Output of a DFT surrogate for known or invented materials (not first-principles results).

[ML-HSE] tetragonal TiYLaLiO5Cl (P4/nmm): predicted band gap = 4.45 eV